{"formula": "Ir", "sg": "Fm-3m", "case": "Si in dilute solid solution", "xc": "ML-r²SCAN", "E_sol relative to the pure solute element [eV]": -0.43}
{"formula": "TiPtGe(110) deposited on CdSnAs2(100), fit 2", "xc": "ML-r2SCAN+rVV10", "remark": "this method failed a lab check", "ideal work of separation (W_sep) [J m-2]": 2.00}
{"formula": "LiTlAu4S3", "sg": "Pmmn", "xc": "ML-r²SCAN", "hole effective mass [m_0]": 0.65}
{"formula": "ScPd2PtZn2", "sg": "P-3m1", "xc": "ML-r²SCAN", "plasma frequency ωp [eV]": 5.37}
{"formula": "Si–Y–O–N glass (22.9 at.% Si, 17.2 at.% Y, 36.5 at.% O and 23.4 at.% N)", "xc": "ML-HSE", "remark": "a learned potential made the glass", "predicted Eg including tail states [eV]": 4.33}
{"formula": "GaAs–Al0.25Ga0.75As0.375P0.625 heterointerface grown on GaAs(001)", "xc": "ML-HSE06 + spin-orbit coupling", "remark": "this method failed a lab check", "valence band offset (GaAs relative to Al0.25Ga0.75As0.375P0.625) [eV]": 0.32}
{"formula": "K3EuGe3O8(OH)2", "sg": "Pnma", "xc": "ML-r²SCAN", "electron effective mass m* [m_0]": 25.8}
{"formula": "GeTeSe glass (atomic ratio Ge:Te:Se = 11:57:32)", "xc": "ML-r2SCAN with HSE06's shift", "remark": "a learned potential made the glass; this method failed a lab check", "predicted Tauc-plot optical bandgap [eV]": 0.76}
{"formula": "KRbBiF", "sg": "Cmcm", "xc": "ML-G0W0 with spin-orbit coupling", "predicted electronic band gap [eV]": 1.00}
{"formula": "MgScAlO4", "sg": "P2/m", "case": "(011) surface", "xc": "ML-r2SCAN+rVV10", "surface energy γ [J m-2]": 1.50}
{"formula": "Ta3Mo/Al2O3, interfacial oxygen 4.5 nm⁻²", "xc": "ML-r²SCAN", "remark": "a learned potential made the glass; this method failed a lab check", "effective work function of the metal on the dielectric [eV]": 4.15}
{"formula": "O in Ag at 450 K", "xc": "ML-r²SCAN", "ΔG_seg at grain boundaries [eV]": -0.40}
{"formula": "ScNi5B2", "sg": "Immm", "xc": "ML-r²SCAN", "formation energy [eV/atom]": -0.41}
{"formula": "Cu6Zn3Sn3Se4S8", "sg": "Cm", "case": "N-for-S substitution, in the growth environment that most promotes this defect", "xc": "ML-r2SCAN with HSE06 band edges", "remark": "further charges may be stable", "E_form (EF at midgap) [eV]": 2.66}
{"formula": "Ag3AsSe4", "sg": "Pmn2_1", "case": "paired Ag-on-As and As-on-Ag antisites, charge: 0", "xc": "ML-r²SCAN", "energy required to interchange two atoms on nearby lattice sites [eV]": 2.11}
{"formula": "Zr4PdPt", "sg": "Cmmm", "xc": "ML-r²SCAN", "plasma frequency ωp [eV]": 4.21}
{"formula": "Pt3Si/ZnSe(001) metal-semiconductor junction", "xc": "ML-r2SCAN with HSE06 band edges", "remark": "this method failed a lab check", "barrier height ΦBn [eV]": 1.25}
{"formula": "CoThO3", "sg": "Cmmm", "case": "temperature: 300 K", "xc": "ML-r2SCAN+U", "kL (no isotope scattering) [W/(m K)]": 4.5}
{"formula": "EuRh3Ge7 (11-20)", "sg": "R-3c", "xc": "ML-r²SCAN", "work function [eV]": 4.19}
{"formula": "Cu2ZnGeS4", "sg": "I-42m", "xc": "ML-HSE", "electronic part of the relative permittivity (εel)": 6.69}
{"formula": "Na4IrO4", "sg": "I4/m", "xc": "ML-r²SCAN", "predicted electronic band gap [eV]": 1.20}
{"formula": "BaPbCa2Ga2O8 (11-1)", "sg": "P2/m", "xc": "ML-r²SCAN", "surface energy γ [J m-2]": 0.99}
{"formula": "In–Al–Zn–W–O glass (14.5 at.% In, 11.4 at.% Al, 9 at.% Zn, 4.3 at.% W and 60.8 at.% O)", "xc": "ML-r2SCAN with HSE06's shift", "remark": "a learned potential made the glass; this method failed a lab check", "predicted Tauc-plot optical bandgap [eV]": 3.47}
{"formula": "LiScSi2O6", "sg": "C2/c", "case": "Mg on Sc's site", "xc": "ML-HSE", "remark": "further charges may be stable", "trap level Et − Ev (0/1-) [eV]": 0.89}